* Pd5Hf (space group Cmmm, no. 65): ML-r²SCAN cohesion energy 5.13 eV per atom
* NaAgF6 (space group R-3): ML-r2SCAN shifted to the HSE06 gap predicted onset energy in excess of the band gap Eg 0.096 eV
* Na4Ag2SbAsS8 (space group C2): ML-r2SCAN with spin–orbit coupling spin-splitting coefficient α for conduction electrons 0.0903 eV Å
* HgSb2(110) (space group I4122, no. 98), from the bulk band edges: ML-HSE06 E_vac − E_CBM 4.35 eV
* ScZr2PtSn2Al3 (space group P-1): ML-r²SCAN cohesion energy 4.98 eV per atom
* potassium phosphide (K3P) (space group P63/mmc, no. 194): ML-r2SCAN+rVV10 bulk modulus of elasticity 17 GPa
* Ac5Te5Se2 (space group C2/m, no. 12): ML-r2SCAN+rVV10 ρ0λ along the best axis 44.4 ×10⁻¹⁶ Ω m²
* SiSn10P2Pt3 (space group Cmmm): ML-r²SCAN Im ε_inter at ħω = 2 eV 25.6